NbPtRh2I7 (R3)
functional: ML-r2SCAN+rVV10
lateral contraction ratio ν: 0.256

Cr8Os (I4/mmm)
functional: ML-r2SCAN
lateral contraction ratio ν: 0.133

Na4V9Au3N5 (C2/m)
functional: ML-r2SCAN
lateral contraction ratio ν: 0.261

AlIn6Zn2 (Amm2)
functional: ML-r2SCAN+rVV10
lateral contraction ratio ν: 0.402

BaMgRhGe2 (Fmm2)
functional: ML-r2SCAN
lateral contraction ratio ν: 0.288

ScFeZnGe2 (I-4m2)
functional: ML-r2SCAN
lateral contraction ratio ν: 0.295

KMg3VH3N5 (Pna2_1)
functional: ML-r2SCAN
lateral contraction ratio ν: 0.276

CdMgGeO4 (P4122)
functional: ML-r2SCAN+U
lateral contraction ratio ν: 0.323

BaCu(GeO3)F2 (Cmc2_1)
functional: ML-r2SCAN
lateral contraction ratio ν: 0.291

BaNi2In5 (Immm)
functional: ML-r2SCAN
lateral contraction ratio ν: 0.247

K5Mn2BiP2Se11 (P-1)
functional: ML-r2SCAN+rVV10
lateral contraction ratio ν: 0.288

PbCr(PO4)2 (C2/m)
functional: ML-r2SCAN+U
lateral contraction ratio ν: 0.247

Sr5Si2As (I4/mcm)
functional: ML-r2SCAN
lateral contraction ratio ν: 0.200

Ti3Nb3Ge2 (R32)
functional: ML-r2SCAN
lateral contraction ratio ν: 0.344

Y8Ni3In (P4/mmm)
functional: ML-r2SCAN
lateral contraction ratio ν: 0.307

Sc4SiTe3 (I4/mmm)
functional: ML-r2SCAN
lateral contraction ratio ν: 0.246